Crystal  Space group  Case  Method  Remark  Result
crystalline Ti<sub>3</sub>Ag/a-HfO<sub>2</sub> stack  -  -  ML-DFT-r2SCAN  a learned potential made the glass; this method failed a lab check  Φ<sub>m</sub>,eff 3.65 eV
P42/nmc HfO2(001) on R-3m Al4C3(0001)  -  -  ML-r2SCAN+rVV10 with HSE06 band edges  -  valence band offset E<sub>v</sub>(HfO<sub>2</sub>) − E<sub>v</sub>(Al<sub>4</sub>C<sub>3</sub>) -4.03 eV
amorphous W68Zr10B13Si9  -  -  ML-DFT-r2SCAN  a learned potential made the glass  formation energy relative to the pure elements 0.13 eV/atom
Ga<sub>6</sub>Sr<sub>2</sub>Te<sub>10</sub>S<sub>5</sub>(001) surface  P4bm  -  ML-r2SCAN+rVV10  -  surface energy σ 0.38 J m⁻²
SrGeN<sub>2</sub>  I-42d  -  ML-DFT-r2SCAN  -  m<sub>e</sub>* 0.30 m0
YRh<sub>3</sub>  Pm-3m  -  ML-DFT-r2SCAN  -  predicted energy gap 0.00 eV
Al<sub>2</sub>GaFeO<sub>6</sub>  R3  -  ML-r2SCAN+U  -  effective mass of a hole (m*<sub>h</sub>) 5.4 m0
C<sub>24</sub>F<sub>28</sub>La<sub>2</sub>O<sub>26</sub>(001) surface  P-1  from the bulk band edges  ML-DFT-HSE06  -  VBM depth below vacuum 8.35 eV
Tl2HgS2  I4/mmm  (001) surface  ML-RPBE  -  adsorption energy of HCOO calculated with the RPBE functional 0.17 eV
Ga<sub>2</sub>CoSe<sub>4</sub>  I-4  Ca<sub>Ga</sub>  ML-DFT-HSE06  further charges may be stable  (0/-) acceptor level above the valence band 0.40 eV
orthorhombic ZnSb (100)/tetragonal ZnGeAs<sub>2</sub> (101)  -  -  ML-r2SCAN+rVV10 with HSE06 band edges  -  valence band offset E<sub>v</sub>(ZnSb) − E<sub>v</sub>(ZnGeAs<sub>2</sub>) 0.25 eV
Zr<sub>4</sub>Y<sub>4</sub>N(010) surface  Amm2  -  ML-DFT-r2SCAN  -  work function 3.10 eV